Estimates, from a fitted model

Columns: ML-estimated band gap E_g [eV]; ML-estimated optical dielectric constant; ML-estimated enthalpy of formation [eV per atom]; ML-estimated Debye temperature θ_D [kelvin]; ML-estimated elastic modulus E [GPa]
Cd4AgP3, 0.90 13.8 -0.20 230 73
Si2O5, 8.09 2.20 -2.80 560 87
Cu<sub>1.89</sub>Ag<sub>0.03</sub>Zn<sub>0.98</sub>Ge<sub>0.18</sub>Si<sub>0.85</sub>Se<sub>4</sub>, 1.96 7.5 -0.50 270 75
Fe<sub>2</sub>C<sub>14.55</sub>Si<sub>0.45</sub>I<sub>2</sub>N<sub>8</sub>O, 3.35 3.03 0.28 230 21.7
In0.96Ga0.04As0.556Sb0.444, 0.18 13.4 -0.21 220 62
Cs2Cd6Ag6Ge3Te16, 0.84 8.8 -0.36 150 32.4
K<sub>3</sub>Sr<sub>2</sub>P<sub>2</sub>AuSe<sub>10</sub>, 2.01 5.2 -1.03 170 28.4
Pb0.89Sn0.11Se, 0.10 24.6 -0.49 170 68
Ca1.84Nd0.16CoO4, 1.22 5.2 -2.47 480 139
Na<sub>4</sub>TbGdAs<sub>2</sub>S<sub>10</sub>, 2.42 4.80 -1.23 240 37.7
CrSiSe<sub>3</sub>, 1.13 9.1 -0.63 260 55
Bi<sub>2.3</sub>Na<sub>0.7</sub>BTeO<sub>9</sub>, 2.81 4.38 -1.59 300 88
Cc Sm<sub>3</sub>PO<sub>5</sub>Br<sub>2</sub>, 4.52 3.87 -3.18 290 85
K<sub>10</sub>Cd<sub>4</sub>Ge<sub>4</sub>S<sub>17</sub>, 3.08 4.06 -1.09 220 29.9
P<sub>2</sub>La<sub>4</sub>O<sub>11</sub>, 6.49 3.57 -3.56 410 130
RbPrTe<sub>2</sub>As<sub>4</sub>S<sub>10</sub>, 1.84 6.3 -0.55 190 27.9